amorphous SiO2/HfO2 with an oxide layer of 50% Al and 50% Po was studied in ML-DFT (r2SCAN) (remark: a learned potential made the glass; this method failed a lab check; the HfO2 is largely crystalline), where its threshold shift equals -0.600 V.

Within ML-DFT (r2SCAN), a-AlBOxNy (Al:B = 87:13, O:N = 87:13) (remark: a learned potential made the glass) is found to have a static dielectric constant of 8.2.

a-Nb0.53Ti0.47O2.265 was studied in ML-r²SCAN with HSE06's shift (remark: a learned potential made the glass; this method failed a lab check), where its estimated Tauc gap equals 4.08 eV.

the Ir (001)–MgSiN2 (100) (β-NaFeO2 type) interface was studied in ML-r²SCAN+rVV10 with HSE06 band edges, where its electron barrier equals 3.47 eV.

La6RhOsZn2 in R-3, #148 was studied in ML-DFT (r2SCAN), where its plasma frequency equals 2.50 eV.

Ba5V2O4S8 in Cmce, #64 was studied in ML-r²SCAN, quasi-harmonic to first order, where its mean linear thermal expansion at 300 K by r2SCAN equals 16.9 10⁻⁶/K.

Within ML-DFT (r2SCAN), the Cu host with F solute at T = 500 K is found to have a free energy of segregation to grain boundaries of -0.97 eV.

Rb3La3PuS8 in R-3m was studied in ML-DFT (r2SCAN), where its electron effective mass equals 10.5 m_e.

Cr(110) on SiC(11−20) (4H structure) was studied in ML-r²SCAN+rVV10 with HSE06 band edges, where its electron barrier equals 1.35 eV.

CaMnSnO4 in Pnma, #62 was studied in ML-GW (G₀W₀@r²SCAN), where its estimated band gap equals 2.39 eV.

Within ML-r²SCAN+rVV10, C3H8BrNPd in P21/c is found to have a hole mass of 7.3 m_e.

BaCaMgTe3 in Cmm2, #35 was studied in ML-hybrid DFT (HSE06), where its estimated band gap equals 2.21 eV.